Properties predicted by machine learning (not first-principles results)

formula; symmetry; case; functional; remark; result
NbZn₃ deposited on AlGaAs₂(110); -; -; ML-r2SCAN meta-GGA; -; interface energy 1.06 J/m²
BaCdPH; R-3m; -; ML-r2SCAN meta-GGA; -; energy of formation -0.75 eV/atom
amorphous Se26As11S42Te21; -; -; ML-r²SCAN+D3; a learned potential made the glass; formation energy 0.07 eV/atom
Ti₂Ge₃(010) surface; No. 64; -; ML-r2SCAN meta-GGA; -; work function 4.44 eV
P2₁3 OsSi(110) deposited on Fd-3m PrPt₂(110); -; -; ML-r²SCAN+rVV10; this method failed a lab check; work of separation 3.68 J/m²
amorphous 43.2Al₂O₃-48.5HfO₂-8.3Y₂O₃ (mol%); -; -; ML-r²SCAN+rVV10; a learned potential made the glass; density 5.83 g/cm³
Ba2La2Lu2Nb2O13; P-1; -; ML-r²SCAN+rVV10; -; energy of formation -3.55 eV/atom
LaCuSeS; P21/c; at 300 K; ML-r2SCAN meta-GGA; -; isotopically pure lattice thermal conductivity 1.56 W/(m K)
NaMgP; No. 186; Mg diffusion via vacancies, ion charge: 3, path: the easiest; ML-HSE06 on a learned potential's paths; -; migration barrier 0.76 eV
Ti₂CoAl₂Sb(101) surface; No. 63; -; ML-r2SCAN meta-GGA; -; work function 4.22 eV
CsK6PrSn3S11; P-3; N on S's site; ML-r²SCAN+rVV10 with HSE06 band edges; "further charges may be stable; 4f levels left out"; transition level above valence band (0/-1) 1.64 eV
Pm-3m Ti₃InN(100) deposited on P-4m2 Sn₃Al(112) [diamond structure (110)]; -; -; ML-r²SCAN+rVV10; this method failed a lab check; work of separation 2.27 J/m²
ZrNi deposited on AlGaN₂(000-1); -; -; ML-r2SCAN meta-GGA; -; interface energy -0.38 J/m²
Ni(111) in contact with CaCO₃(10−14); -; -; ML-r²SCAN+rVV10 with HSE06 band edges; -; electron barrier 3.71 eV
Ta₂Mn₃Ni₃O₁₁; No. 1; -; ML-r2SCAN meta-GGA; -; static permittivity 19.8
Li₂Sr₅W₃O₁₅; No. 186; -; ML-r2SCAN meta-GGA; -; shear modulus 51 GPa